ML estimates for known or invented materials (not first-principles results):

Calculations on InGaAs (In content 81.25%)/In0.3125Ga0.6875As0.3125Sb0.6875, pseudomorphic on Zn0.9375Mg0.0625Te(110) with ML-HSE06+SOC (remark: this method failed a lab check) yield a valence band discontinuity ΔE_v (positive if higher in In0.8125Ga0.1875As) of -0.47 eV. With ML-r2SCAN+rVV10, we obtain for the Pd(100)–1L-PdSe2 interface an unrelaxed separation energy per unit area of 1.92 J/m2.